Estimates from a network trained on simulations for real and hypothetical materials (not calculations).

Formula; Space group; Case; Method; Remark; Result
non-crystalline niobium germanium hafnium oxynitride (Nb0.5Ge0.34Hf0.16O0.9N0.9); -; -; ML-r²SCAN+rVV10; a learned potential made the glass; Young's modulus 122 GPa
Ba2InSnP; P21/m; -; ML-r²SCAN+rVV10; -; shear modulus 15.6 GPa
monoclinic Y2Ge2O7; C2/m; at 300 K; ML-r²SCAN; -; isotopically pure lattice thermal conductivity 6.0 W/(m K)
hexagonal intermetallic Y2NpSn3; P6_3/mcm; -; ML-r²SCAN; -; estimated band gap 0.00 eV